Estimates for ideal, clean interfaces

Pm-3m Ba3SnO(100) on Fd-3m C(100); ML-estimated r²SCAN+rVV10 (remark: this method failed a lab check: work of separation); work of separation 2.64 J/m²